| compound | symmetry | method | estimated E_gap [eV] |
|---|---|---|---|
| SbZr2GaO8 | R-3 | ML-r2SCAN+rVV10 | 3.78 |